ML estimates:

Formula, Space group, System, Method, Surface energy per unit area [J/m2]
monoclinic Li2MgHfZrN4 (10-1), P2_1/m, -, ML-r2SCAN meta-GGA, 1.2
RbTiP2O7, P21/c, (010) surface, ML-r2SCAN+U+rVV10, 0.8
Ta2AlB6, P6/mmm, (0001) surface, ML-r2SCAN meta-GGA, 1.2
trigonal TiNiAs2 (01-11), P-3m1, -, ML-r2SCAN meta-GGA, 1.0
Ti3Mo2, R-3m, (20-25) surface, ML-r2SCAN meta-GGA, 2.4
CsLi3Te2, C2/m, (110) surface, ML-r2SCAN+rVV10, 0.3
tetragonal Na4AgMn (101), P4/mcc, -, ML-r2SCAN meta-GGA, 0.4
orthorhombic Sr2Ge2Te5 (100), Pna2_1, -, ML-r2SCAN+rVV10, 0.4
hexagonal MgCu2Sn (10-11), P6_3/mmc, -, ML-r2SCAN meta-GGA, 0.9
triclinic LiSrCuO2 (101), P-1, -, ML-r2SCAN meta-GGA, 0.7
Sr8In2Si, Immm, (112) surface, ML-r2SCAN meta-GGA, 0.5
rhombohedral Ca3Al4B2 (10-14), R3m, -, ML-r2SCAN meta-GGA, 0.9
tetragonal CaCdGe2P4 (101), I-4, -, ML-r2SCAN meta-GGA, 0.6
orthorhombic Sn2Ti3SiO12 (110), Cmm2, -, ML-r2SCAN meta-GGA, 1.0
hexagonal Ba2Y2ZrSe4 (11-22), P6_3/mcm, -, ML-r2SCAN meta-GGA, 0.6
tetragonal Ag3Hg2Ga3Te8 (001), P-4, -, ML-r2SCAN meta-GGA, 0.2